ML-r2SCAN meta-GGA predicts that PbLa2TeO8 (P-1) (at 300 kelvin) has a lattice thermal conductivity in 100 nm grains of 2.8 W/(m K). ML-r2SCAN meta-GGA predicts that K2MnSb2O6 (P-3m1) (at 300 kelvin) has a lattice thermal conductivity in 100 nm grains of 1.8 W/(m K). ML-r2SCAN meta-GGA predicts that Ca3AlN3 (Cmcm) (at 300 kelvin) has a lattice thermal conductivity in 100 nm grains of 4.3 W/(m K). ML-r2SCAN meta-GGA gives OsRu7S16 (Pa-3) (at 300 K) a lattice thermal conductivity in 100 nm grains of 9 W/(m K). ML-r²SCAN+rVV10 gives SrCaZnPAs (Cmc21) (at 300 kelvin) a lattice thermal conductivity in 100 nm grains of 2.0 W/(m K). ML-r2SCAN meta-GGA gives NiMo2O5 (P-1) (at 300 kelvin) a lattice thermal conductivity in 100 nm grains of 6 W/(m K). ML-r2SCAN meta-GGA gives Rb2Se2O7 (P1) (at 300 kelvin) a lattice thermal conductivity in 100 nm grains of 0.5 W/(m K). ML-r2SCAN meta-GGA gives ordered K0.25Li0.75SrN (R3) (at 300 kelvin) a lattice thermal conductivity in 100 nm grains of 1.9 W/(m K). ML-r2SCAN meta-GGA predicts that ordered K0.6Rb0.4NbO3 (P1) (at 300 kelvin) has a lattice thermal conductivity in 100 nm grains of 1.7 W/(m K). ML-r²SCAN+rVV10 gives SrGa2Se2S2 (Cccm) (at 300 kelvin) a lattice thermal conductivity in 100 nm grains of 2.0 W/(m K). ML-r²SCAN+U predicts that Mn5Ge3O12 (I41/a) (at 300 kelvin) has a lattice thermal conductivity in 100 nm grains of 2.2 W/(m K). ML-r²SCAN+rVV10 predicts that Nb6Zn3B6As2Se22 (P63/m) (at 300 kelvin) has a lattice thermal conductivity in 100 nm grains of 2.0 W/(m K). ML-r2SCAN meta-GGA predicts that LiSbO3 (R-3) (at 300 K) has a lattice thermal conductivity in 100 nm grains of 5 W/(m K). ML-r2SCAN meta-GGA predicts that CaGaGeH (P3m1) (at 300 kelvin) has a lattice thermal conductivity in 100 nm grains of 4 W/(m K). ML-r2SCAN meta-GGA gives ZnO2 (Pa-3) (at 300 K) a lattice thermal conductivity in 100 nm grains of 8 W/(m K). ML-r2SCAN meta-GGA predicts that Ga4Zr3O12 (P-1) (at 300 K) has a lattice thermal conductivity in 100 nm grains of 3.1 W/(m K).